Estimated by a model fitted to DFT

We ran ML-estimated r²SCAN+rVV10 on Ir2P(111) (Fm-3m) on top of TaN(10-10) (P-62m) and found that its work of separation is 3.8 J/m². When Im-3m Fe(110) on Cmce LaOS(201) is calculated with ML-estimated r²SCAN+rVV10 (remark: this method failed a lab check: work of separation), the work of separation is 1.76 J/m². When Fm-3m AcH2(111) on P63/mmc WS2(0001) is calculated with ML-estimated r²SCAN+rVV10 (remark: this method failed a lab check: work of separation), the work of separation is 0.84 J/m². When I4/mcm V5Si3(101) on C2/m Pt3Si(110) is calculated with ML-estimated r²SCAN+rVV10, the work of separation is 4.07 J/m². We ran ML-estimated r²SCAN+rVV10 on VP(10-10) (P63/mmc) on top of YP(100) (Fm-3m) and found that its work of separation is 0.9 J/m². We ran ML-estimated r²SCAN+rVV10 on RuO2(110) (P42/mnm) on top of MgPd(100) (Pm-3m) and found that its work of separation is 3.58 J/m². We ran ML-estimated r²SCAN+rVV10 on F-43m BeS(110) on Fm-3m GeTe(110) and found that its work of separation is 0.32 J/m². When TiAl(101) (P4/mmm) on top of YSi2(10-10) (P6/mmm) is calculated with ML-estimated r²SCAN+rVV10, the work of separation is 2.55 J/m².